## HfSnO4 (Cmmm, No. 65)
ML-r2SCAN results
mean lattice thermal conductivity with one isotope of each element at 300 K by the Boltzmann equation in r2SCAN: 35 W/(m K)

## AgTlGa2Te3 (C2/m, No. 12), temperature: 300
ML-r2SCAN+rVV10 results
mean lattice thermal conductivity with one isotope of each element at 300 K by the Boltzmann equation in r2SCAN: 0.47 W/(m K)